Compound; Symmetry; System; Theory; Remark; Result
a-SiO2-P2O5 (molar ratio 81.7:18.3); -; -; ML-r²SCAN+rVV10; a learned potential made the glass; average bond length 1.598 Å
Cu2Eu2Rh3Sb4Si; P21/c, No. 14; -; ML-DFT (r2SCAN); -; energy width ΔE of the hyperbolic window 0.000 eV
Cl8CsKTl2; I-4, No. 82; -; ML-r²SCAN+rVV10 shifted to the HSE06 gap; -; real part of the complex refractive index at 589 nm 1.81
BaCa2Si6; Immm, No. 71; -; ML-DFT (r2SCAN); -; Poisson ratio (ν) 0.229
In2La2NiPtS5; P-31c, No. 163; -; ML-r²SCAN+rVV10; -; C12 43 GPa
Cd5S4Se; R3m, No. 160; Li replacing Cd (Li_Cd); ML-hybrid DFT (HSE06); further charges may be stable; (-/0) defect level below the bottom of the conduction band 1.58 eV
Fe2B(211) (I4/mcm)/MgTiO3(0001) (R-3) stack, lattice match 2; -; -; ML-r²SCAN+rVV10; -; minimum distance across the interface d_min 1.98 Å
Au4PdPt; Amm2, No. 38; -; ML-DFT (r2SCAN); -; light transmittance τv of a 10 nm layer 28.8 %